Predictions of a model fitted to DFT for real and hypothetical materials

- a-In23Sb13S64 (at.%): ML-r²SCAN (remark: a learned potential made the glass) static dielectric constant 18
- a-(Ta2O5)0.429(SiO2)0.357(HfO2)0.214: ML-r²SCAN (remark: a learned potential made the glass) static dielectric constant 13